{"compound": "orthorhombic La₃Ga₂Ge₃", "space_group": "Cmcm", "method": "ML-r²SCAN", "dielectric loss factor ε″ at 633 nm wavelength": 19.8}
{"compound": "tetragonal SnAu₂Sb₂", "space_group": "P4/nmm", "method": "ML-r2SCAN+rVV10", "atomic volume [Å³/atom]": 24.8}